Machine-learning estimates, not calculations

We ran ML-r2SCAN+rVV10 on Pm-3m BaSnO3(100) on R-3m NaHoS2(10-14) and found that its work of separation is 1.83 J/m^2. When Fm-3m Co2FeSi (100) with a Fm-3m LuS (100) overlayer is calculated with ML-r2SCAN+rVV10, the work of separation is 3 J/m^2. We ran ML-r2SCAN+rVV10 on P63/mmc MoTe2 (0001) with a Pm-3m RuAl (100) overlayer (remark: this method failed a lab check: work of separation) and found that its work of separation is 2.15 J/m^2. We ran ML-r2SCAN+rVV10 on R-3m Ti8C5 (0001) with an I41md NbAs (101) overlayer and found that its work of separation is 4.05 J/m^2. We ran ML-r2SCAN+rVV10 on Fm-3m Co2FeAl(110) on Fm-3m CaO(100) (remark: this method failed a lab check: work of separation) and found that its work of separation is 0.8 J/m^2. When I4mm Pb2ZrTiO6 (110) [perovskite (100)] with a Pnma SrSnO3 (010) overlayer is calculated with ML-r2SCAN+rVV10, the work of separation is 2.82 J/m^2. When P4/nmm Ba2OTe (001) with an I-42m Zr3GeO8 (001) overlayer is calculated with ML-r2SCAN+rVV10, the work of separation is 0.67 J/m^2. When Fm-3m Pt (100) with an I-4 Zr3Te (100) overlayer is calculated with ML-r2SCAN+rVV10, the work of separation is 4.79 J/m^2. When I4/mmm In (101) with a Pm-3m LaSn3 (110) overlayer is calculated with ML-r2SCAN+rVV10, the work of separation is 1.15 J/m^2. We ran ML-r2SCAN+rVV10 on P63/mmc CuS(0001) on Fm-3m NdSb(100) and found that its work of separation is 1.46 J/m^2. When Pa-3 RuS2 (100) with an Immm K2PtS2 (011) overlayer is calculated with ML-r2SCAN+rVV10, the work of separation is 0.44 J/m^2. When R-3m CdCl2 (0001) with a R-3m SnSb2Te4 (0001) overlayer is calculated with ML-r2SCAN+rVV10, the work of separation is 0.16 J/m^2. We ran ML-r2SCAN+rVV10 on Cmcm TiSi2(010) on Pm-3m ScRh3(100) and found that its work of separation is 5.39 J/m^2. When Pm-3m YPd3(100) on Fm-3m Ni(100) is calculated with ML-r2SCAN+rVV10, the work of separation is 3.6 J/m^2. We ran ML-r2SCAN+rVV10 on Aea2 Si2CN4 (100) with a Pm-3n Mo3Si (100) overlayer (remark: this method failed a lab check: work of separation) and found that its work of separation is 2.07 J/m^2. We ran ML-r2SCAN+rVV10 on P63/mmc SrCuAs (10-10) with a Pm-3m HoHg (100) overlayer (remark: this method failed a lab check: work of separation) and found that its work of separation is 1.87 J/m^2. We ran ML-r2SCAN+rVV10 on I4/mmm Pt2Si (112) with a Fm-3m PtIn2 (111) overlayer and found that its work of separation is 2.09 J/m^2. We ran ML-r2SCAN+rVV10 on Fm-3m CaF2(110) on R3m BaTiO3(11-20) and found that its work of separation is 1.08 J/m^2. When P4mm PbTiO3 (100) with a Pnma TiB (101) overlayer is calculated with ML-r2SCAN+rVV10 (remark: this method failed a lab check: work of separation), the work of separation is 3.3 J/m^2. When R3m InSe (0001) with a P6/mmm SrPd5 (0001) overlayer is calculated with ML-r2SCAN+rVV10 (remark: this method failed a lab check: work of separation), the work of separation is 1.16 J/m^2. We ran ML-r2SCAN+rVV10 on Hf (0001)/rutile-type GeO2 (101) (remark: this method failed a lab check: a work of adhesion's change between two substrates) and found that its work of separation is 6.54 J/m^2. When Fm-3m Pt (111) with a Pm-3m HoRh (110) overlayer is calculated with ML-r2SCAN+rVV10, the work of separation is 4.14 J/m^2. When P63/mmc BN (0001) with an Im-3m Mo (111) overlayer is calculated with ML-r2SCAN+rVV10 (remark: this method failed a lab check: work of separation), the work of separation is 0.55 J/m^2. When F-43m GaSb(110) on R-3m Ca2PI(10-14) is calculated with ML-r2SCAN+rVV10, the work of separation is 0.52 J/m^2. We ran ML-r2SCAN+rVV10 on Pna21 MgSiN2 (010) with a Pm-3m RuAl (110) overlayer (remark: this method failed a lab check: work of separation) and found that its work of separation is 2.26 J/m^2. When Fm-3m BaO (100) with an I4/mmm HfH2 (101) overlayer is calculated with ML-r2SCAN+rVV10 (remark: this method failed a lab check: work of separation), the work of separation is 0.84 J/m^2. We ran ML-r2SCAN+rVV10 on R-3m SnSb2Te4 (0001) with a Pcca BiGaO3 (001) overlayer and found that its work of separation is 0.3 J/m^2. When Fm-3m Al (111) with a R-3m Bi4Se3 (0001) overlayer is calculated with ML-r2SCAN+rVV10, the work of separation is 0.65 J/m^2. We ran ML-r2SCAN+rVV10 on P-31m CdAs2O6 (10-10) with a P21/m Nb2Se3 (10-1) overlayer (remark: this method failed a lab check: work of separation) and found that its work of separation is 0.72 J/m^2. When R-3m CuCrO2(11-20) on I4/mcm BaTe2(112) is calculated with ML-r2SCAN+rVV10, the work of separation is 0.86 J/m^2. We ran ML-r2SCAN+rVV10 on Pm-3n Mo3Ga (100) with a Fd-3m LaNi2 (110) overlayer and found that its work of separation is 3.58 J/m^2. When Cmcm Pd3Te2(010) on Pnma BaH2(100) is calculated with ML-r2SCAN+rVV10 (remark: this method failed a lab check: work of separation), the work of separation is 1.47 J/m^2.